Neural-network predictions for possibly hypothetical materials:

HfIn$_{2}$P$_{2}$ (space group P$\bar{3}$m1, trigonal) by ML-r²SCAN => shear modulus μ 24.5 GPa